Estimates for ideal, clean interfaces

Fe$_{3}$Si (100) [Fm$\bar{3}$m] on a MgBr$_{2}$ (0001) [P$\bar{3}$m1] substrate by estimated r2SCAN+rVV10 (remark: this method failed a lab check: work of separation) -> work of interfacial separation 0.2 J m⁻²
NaInSe$_{2}$ (01$\bar{1}$2) [R$\bar{3}$m] on a SrMg$_{2}$Sb$_{2}$ (0001) [P$\bar{3}$m1] substrate by estimated r2SCAN+rVV10 -> work of interfacial separation 0.5 J m⁻²